At the ML-HSE06 hybrid DFT level, GdPaTi6O16 in I-4m2 shows an estimated band gap E_g of 3.99 eV.
According to ML-HSE06 hybrid DFT, Np2Rb3Cs3Se8 in #4 has an estimated band gap E_g of 1.07 eV.
At the ML-HSE06 hybrid DFT level, Rb5Te3 in #140 shows an estimated band gap E_g of 0.79 eV.
At the ML-HSE06 with spin-orbit coupling level, SnSr3O in #221 shows an estimated band gap E_g of 0.00 eV.
At the ML-HSE06 hybrid DFT level, Ag4Rb3Br9 in #166 shows an estimated band gap E_g of 0.00 eV.
According to ML-HSE06 hybrid DFT, URb2F6 in #63 has an estimated band gap E_g of 3.58 eV.
At the ML-HSE06 hybrid DFT level, RbTlCl6 in #10 shows an estimated band gap E_g of 2.74 eV.
According to an ML model of an optimally tuned hybrid with spin-orbit coupling, NbSnBaN3 in #14 has an estimated band gap E_g of 2.09 eV.
According to ML-HSE06 hybrid DFT, FeAlFr2GeCl2F11 in #139 has an estimated band gap E_g of 1.79 eV.
According to ML-HSE06 hybrid DFT, Cd3NI2Br in #6 has an estimated band gap E_g of 2.19 eV.
According to ML-HSE06 hybrid DFT, Mn3N2 in #57 has an estimated band gap E_g of 0.24 eV.
At the ML-HSE06 hybrid DFT level, PtFeSr in #63 shows an estimated band gap E_g of 0.00 eV.
At the ML-HSE06 hybrid DFT level, Ni2Hf4S in #12 shows an estimated band gap E_g of 0.00 eV.
According to ML-HSE06 hybrid DFT, TiUNa2O6 in #14 has an estimated band gap E_g of 3.65 eV.
At the ML-DD-RSH-CAM with spin-orbit coupling level, YAlSe3 in Pm shows an estimated band gap E_g of 2.89 eV.
At the ML-HSE06 hybrid DFT level, C15H14N2OS in P-1 shows an estimated band gap E_g of 3.49 eV.
According to ML-HSE06 hybrid DFT, Al8O9 in #2 has an estimated band gap E_g of 1.01 eV.
At the ML-HSE06 hybrid DFT level, NbAcO4 in #13 shows an estimated band gap E_g of 5.16 eV.
According to ML-HSE06+D3, Al3Sb(NO2)4(NO3)16 in P-1 has an estimated band gap E_g of 4.15 eV.
According to ML-HSE06 hybrid DFT, La5CuBi3 in I4/mmm has an estimated band gap E_g of 0.00 eV.
According to ML-HSE06 hybrid DFT, K3Ti4TlPb4Cl24 in Cm has an estimated band gap E_g of 2.45 eV.
According to ML-HSE06 hybrid DFT, MnCr2Ge in #44 has an estimated band gap E_g of 0.00 eV.
At the ML-HSEsol level, Cs3Ag2BaBi2 in C2/m shows an estimated band gap E_g of 1.01 eV.
According to an ML model of an optimally tuned hybrid with spin-orbit coupling, Zr3Ce5O16 in #21 has an estimated band gap E_g of 3.88 eV.